Surrogate-model predictions (not first-principles results).

Calculations on the interface between crystalline V3HfN4 and a-ZrO2 with ML-r²SCAN (remark: a learned potential made the glass; this method failed a lab check) yield an effective workfunction Φ_eff of 3.66 eV.

Calculations on the interface between crystalline HfAlN2 and a-Al2O3 with ML-r²SCAN (remark: a learned potential made the glass; this method failed a lab check) yield an effective workfunction Φ_eff of 3.44 eV.

Calculations on LuCa on amorphous HfO2 with ML-r²SCAN (remark: a learned potential made the glass; this method failed a lab check) yield an effective workfunction Φ_eff of 3.24 eV.

Calculations on the interface between PdZr and a-HfO2 with ML-r²SCAN (remark: a learned potential made the glass; this method failed a lab check) yield an effective workfunction Φ_eff of 3.62 eV.

Calculations on the interface between Rh3Ru and a-SiO2 with ML-r²SCAN (remark: a learned potential made the glass; this method failed a lab check) yield an effective workfunction Φ_eff of 4.57 eV.

Calculations on the interface between Sn3Pb and a-Al2O3, interfacial oxygen 4.5 nm⁻² with ML-r²SCAN (remark: a learned potential made the glass; this method failed a lab check) yield an effective workfunction Φ_eff of 4.86 eV.

Calculations on largely disordered Pb3Au on amorphous HfO2 with ML-r²SCAN (remark: a learned potential made the glass; this method failed a lab check) yield an effective workfunction Φ_eff of 4.12 eV.

With ML-r²SCAN, we obtain for BiLa on amorphous HfO2 with 2 O/nm² between them (remark: a learned potential made the glass; this method failed a lab check) an effective workfunction Φ_eff of 3.64 eV.

With ML-r²SCAN, we obtain for Au3Ca on amorphous HfO2 (remark: a learned potential made the glass; this method failed a lab check) an effective workfunction Φ_eff of 3.68 eV.

Calculations on the interface between crystalline CuTa and a-Al2O3 with ML-r²SCAN (remark: a learned potential made the glass; this method failed a lab check) yield an effective workfunction Φ_eff of 4.03 eV.

Calculations on SrPb on amorphous HfO2 with ML-r²SCAN (remark: a learned potential made the glass; this method failed a lab check) yield an effective workfunction Φ_eff of 3.28 eV.

Calculations on the interface between BeNb and a-ZrO2 with ML-r²SCAN (remark: a learned potential made the glass; this method failed a lab check) yield an effective workfunction Φ_eff of 3.85 eV.

Calculations on the interface between crystalline PtVC2 and a-Al2O3 with ML-r²SCAN (remark: a learned potential made the glass; this method failed a lab check) yield an effective workfunction Φ_eff of 4.65 eV.

With ML-r²SCAN, we obtain for the interface between largely disordered Ni3Sc and a-Al2O3 (remark: a learned potential made the glass; this method failed a lab check) an effective workfunction Φ_eff of 3.91 eV.

With ML-r²SCAN, we obtain for the interface between crystalline VN and a-Al2O3, interfacial oxygen 2 nm⁻² (remark: a learned potential made the glass; this method failed a lab check) an effective workfunction Φ_eff of 4.81 eV.

Calculations on the interface between Au3Ru and a-Al2O3, interfacial oxygen 4.5 nm⁻² with ML-r²SCAN (remark: a learned potential made the glass; this method failed a lab check) yield an effective workfunction Φ_eff of 6.15 eV.

With ML-r²SCAN, we obtain for the interface between MnSb and a-Al2O3 (remark: a learned potential made the glass; this method failed a lab check) an effective workfunction Φ_eff of 4.79 eV.

With ML-r²SCAN, we obtain for crystalline NbZr on amorphous ZrO2 (remark: a learned potential made the glass; this method failed a lab check) an effective workfunction Φ_eff of 3.65 eV.

With ML-r²SCAN, we obtain for the interface between Mg3Sn and a-HfO2 (remark: a learned potential made the glass; this method failed a lab check) an effective workfunction Φ_eff of 3.25 eV.

Calculations on the interface between Os3Sb and a-SiO2 with ML-r²SCAN (remark: a learned potential made the glass; this method failed a lab check) yield an effective workfunction Φ_eff of 4.47 eV.

With ML-r²SCAN, we obtain for the interface between SiSb and a-Al2O3, interfacial oxygen 7 nm⁻² (remark: a learned potential made the glass; this method failed a lab check) an effective workfunction Φ_eff of 4.58 eV.

Calculations on the interface between Al3Ca and a-SiO2 with ML-r²SCAN (remark: a learned potential made the glass; this method failed a lab check) yield an effective workfunction Φ_eff of 3.13 eV.

Calculations on Re3Be on amorphous SiO2 with ML-r²SCAN (remark: a learned potential made the glass; this method failed a lab check) yield an effective workfunction Φ_eff of 4.17 eV.

With ML-r²SCAN, we obtain for BeW on amorphous HfO2 (remark: a learned potential made the glass; this method failed a lab check) an effective workfunction Φ_eff of 3.76 eV.

Calculations on the interface between PtLu and a-HfO2 with ML-r²SCAN (remark: a learned potential made the glass; this method failed a lab check) yield an effective workfunction Φ_eff of 3.53 eV.

With ML-r²SCAN, we obtain for crystalline Mg3AlC4 on amorphous SiO2 (remark: a learned potential made the glass; this method failed a lab check) an effective workfunction Φ_eff of 3.31 eV.

Calculations on the interface between Mo3Zr and a-Al2O3 with ML-r²SCAN (remark: a learned potential made the glass; this method failed a lab check) yield an effective workfunction Φ_eff of 3.82 eV.

With ML-r²SCAN, we obtain for the interface between crystalline Rh3Pt and a-Al2O3 (remark: a learned potential made the glass; this method failed a lab check) an effective workfunction Φ_eff of 5.28 eV.

With ML-r²SCAN, we obtain for Al3Cd on amorphous HfSiO4 (remark: a learned potential made the glass; this method failed a lab check) an effective workfunction Φ_eff of 3.88 eV.

Calculations on the interface between BiW and a-HfO2 with ML-r²SCAN (remark: a learned potential made the glass; this method failed a lab check) yield an effective workfunction Φ_eff of 4.24 eV.

With ML-r²SCAN, we obtain for the interface between crystalline TcW and a-Al2O3, interfacial oxygen 4.5 nm⁻² (remark: a learned potential made the glass; this method failed a lab check) an effective workfunction Φ_eff of 4.74 eV.

With ML-r²SCAN, we obtain for Ca3Mn on amorphous HfO2 with 2 O/nm² between them (remark: a learned potential made the glass; this method failed a lab check) an effective workfunction Φ_eff of 3.30 eV.